{"formula": "tetragonal Pd4Cu3Zn", "sg": "No. 139", "xc": "ML-DFT (r2SCAN)", "spectral width of the indefinite-permittivity range [eV]": 0.000}
{"formula": "Y2CoZn", "sg": "Amm2", "xc": "ML-DFT (r2SCAN)", "spectral width of the indefinite-permittivity range [eV]": 0.000}